Machine-learning estimates, not calculations

* bulk hexagonal BN, Be_B substitution paired with substitutional W on the B sublattice: ML-predicted HSE06 (remark: shallow levels aren't counted) 0/-1 ionization level above the VBM 4.58 eV
* beta-Ga2O3 [C2/m], Sr on Ga's site next to Zn on Ga's site: surrogate HSE06 (remark: shallow levels aren't counted) ε(+1/0) − E_V 0.67 eV
* α-quartz SiO2, extra, interstitial K atom beside a Cu atom at an interstitial site: estimated HSE06 (remark: shallow levels aren't counted) thermodynamic 0/-2 level above the valence band 7.54 eV
* monoclinic HfO2 [P21/c], substitutional W on the Hf site directly beside substitutional Te on the O site: ML-estimated HSE06 (remark: shallow levels aren't counted) transition level above valence band (0/-1) 4.49 eV
* silicon, interstitial Cu next to interstitial F: estimated HSE06 (remark: shallow levels aren't counted) energy of the +2/0 transition above the valence band top 0.27 eV
* monoclinic ZrO2, In on Zr's site next to Ti on Zr's site: surrogate HSE06 (remark: shallow levels aren't counted) thermodynamic 0/-1 level above the valence band 0.67 eV
* wurtzite AlN [P63mc], 1NN complex of interstitial Co with the Ca_Al substitutional defect: surrogate HSE06 (remark: shallow levels aren't counted) position of the 0/-1 level above the VBM 5.03 eV
* hexagonal La2O3, Mg replacing a La atom paired with an extra, interstitial Li atom: ML-estimated HSE06 (remark: shallow levels aren't counted) position of the +1/0 level above the VBM 0.67 eV
* zinc-blende GaP [F-43m], C_P-Li_Ga complex: ML-estimated HSE06 (remark: shallow levels aren't counted) -1/-2 thermodynamic level (from VBM) 0.63 eV
* beta-Si3N4, complex of Sc in place of one Si atom and a Zr_Si substitution: ML-predicted HSE06 (remark: shallow levels aren't counted) transition level for +1/0 relative to the VBM 0.19 eV
* 4H-SiC, nearest-neighbour configuration of the V_Si defect and In on the Si sublattice: ML-estimated HSE06 (remark: shallow levels aren't counted) energy of the -1/-2 transition above the valence band top 1.77 eV
* θ-Al2O3, nearest-neighbour configuration of an interstitial Co atom and F at an interstitial site: surrogate HSE06 (remark: shallow levels aren't counted) position of the -1/-2 level above the VBM 6.54 eV